Surrogate-model predictions

| crystal | symmetry | system | theory | remark | result |
|---|---|---|---|---|---|
| wurtzite aluminum nitride | P6_3mc, #186 | interstitial vanadium atom adjacent to a substitutional selenium impurity at the nitrogen site | ML-estimated HSE | shallow levels aren't counted | (2+/+) charge transition level below the CBM 2.11 eV |
| monoclinic hafnium oxide | - | interstitial vanadium atom adjacent to an interstitial copper atom | surrogate HSE | shallow levels aren't counted | (+/0) charge transition level below the CBM 1.24 eV |
| θ-alumina | C2/m, #12 | Te_O-Ge_Al associate | ML-estimated HSE | shallow levels aren't counted | (+/-) charge transition level below the CBM 1.54 eV |